## La<sub>5</sub>C (No. 166)
ML-DFT-r2SCAN results
bulk modulus: 27.8 GPa

## Ca<sub>3</sub>AuC (No. 2)
ML-DFT-r2SCAN results
estimated band gap: 0.00 eV

## Ti(TeO<sub>3</sub>)<sub>2</sub> (No. 160)
ML-HSE06, on the structure from r2SCAN results
electronic permittivity in HSE06: 4.44

## SrGa<sub>2</sub>O<sub>4</sub> (No. 97), at 300 K
ML-r2SCAN+rVV10 results
isotopically pure lattice thermal conductivity: 3.7 W/(m K)